ML-DFT (r2SCAN) gives Bi3S4F (R3m) a static ε_r of 58.

ML-r2SCAN with HSE06 band edges gives Lu(Cu) in CuLuSe₂ (P3m1, trigonal) (in the growth that favours it most) (remark: further charges may be stable) a formation energy with the Fermi level at midgap of 2.9 eV.

ML-DFT (r2SCAN) predicts that the (10-10) surface of Sc6WSb2 (P-62m) has a C adsorption energy (r2SCAN) of 1.0 eV.

ML-DFT (r2SCAN) predicts that Ba₁₂Pt₅Au (C2/m, monoclinic) has a B_0 of 15 GPa.

ML-r2SCAN+rVV10 predicts that a-W₀.₄₂La₀.₃₅Si₀.₂₃O₂.₂₅ (remark: a learned potential made the glass) has a modulus of elasticity of 50 GPa.

ML-DFT (r2SCAN) gives a Nb₃Ni/SiO₂ gate stack (remark: a learned potential made the glass) a work of separation with slabs frozen at the interface geometry of 1.9 J/m2.

ML-r2SCAN+rVV10 gives SrBi₂Te₄ (R3̄m, rhombohedral) an electron band mass of 0.22 m0.

ML-r2SCAN+rVV10 with HSE06 band edges predicts that the interface between AgMg(110) and Ti-terminated PbTiO₃(100) has an n-type barrier height of 0.4 eV.

ML-r2SCAN+rVV10 gives the (001) surface of CsHoSiS4 (P212121) a specific surface energy of 0.2 J/m2.

ML-r2SCAN with HSE06 band edges gives Fe(Ga) in ordered Ga₀.₇₅Al₀.₂₅P (P4̄3m, cubic) (in the growth that favours it most) (remark: further charges may be stable) a formation energy with the Fermi level at midgap of 1.4 eV.

ML-DFT (r2SCAN) predicts that a-Sc₀.₄₇Al₀.₂₈Si₀.₂₅O₁.₆₃ (remark: a learned potential made the glass) has a per-atom formation energy of -3.3 eV per atom.

ML-DFT (r2SCAN) gives Tm₆PtBi₂ (P6̄2m, hexagonal) a formation energy from the elements of -0.8 eV per atom.

ML-DFT (r2SCAN) gives TlYS₂ (P3̄m1, trigonal) (at 300 K) a phonon thermal conductivity of the isotopically pure crystal of 1.7 W m-1 K-1.

ML-r2SCAN+rVV10 gives CdO(100)/SrTiN₂(001) (remark: this method failed a lab check) a W_sep of 1.1 J/m2.

ML-DFT (r2SCAN) predicts that strontium selenite(0001) (P6₃22, hexagonal) has a valence band maximum below the vacuum level of 5.3 eV.

ML-r2SCAN+rVV10 gives Sr(111) on Ti-ended PbTiO3(100) (tetragonal perovskite structure) (remark: this method failed a lab check) a W_sep of 1.9 J/m2.

ML-HSE06 with spin–orbit coupling predicts that Al0.0625Ga0.9375Sb/MgS on GaSb(001) (remark: this method failed a lab check) has a VBM of Al₀.₀₆₂₅Ga₀.₉₃₇₅Sb relative to MgS of 2.5 eV.

ML-HSE06 with spin–orbit coupling gives the interface of Al₀.₄₃₇₅Ga₀.₅₆₂₅As₀.₅₆₂₅P₀.₄₃₇₅ with AlP₀.₀₆₂₅As₀.₉₃₇₅, (001) orientation, at the in-plane lattice constant of GaAs (remark: this method failed a lab check) a VBM of Al₀.₄₃₇₅Ga₀.₅₆₂₅As₀.₅₆₂₅P₀.₄₃₇₅ relative to AlAs₀.₉₃₇₅P₀.₀₆₂₅ of 0.2 eV.

ML-r2SCAN+rVV10 with HSE06 band edges gives Tb(Hg) in ordered Hg₀.₅Mg₀.₅Te (Pmmn, orthorhombic) (in the growth that favours it most) (remark: further charges may be stable) a formation energy with the Fermi level at midgap of 1.0 eV.

ML-r2SCAN with HSE06 band edges gives W(Ta) in Bi₄Ta₂O₁₁ (P1̄, triclinic) (remark: further charges may be stable) a charge-state transition level (0/-) referenced to the VBM of 3.4 eV.

ML-GW (G0W0 from r2SCAN) predicts that TlBaBiTeO₆ (F4̄3m, cubic) has an estimated E_g of 3.0 eV.

ML-r2SCAN+rVV10 gives NbRu(111)/CaBr₂(100) (remark: this method failed a lab check) a W_sep of 0.9 J/m2.

ML-DFT (r2SCAN) gives TaCrCo8Ge10B4 (P3m1) a formation energy from the elements of -0.1 eV per atom.

ML-DFT (r2SCAN) gives AlGe₂N₃ (Pmn2₁, orthorhombic) a formation energy from the elements of -0.5 eV per atom.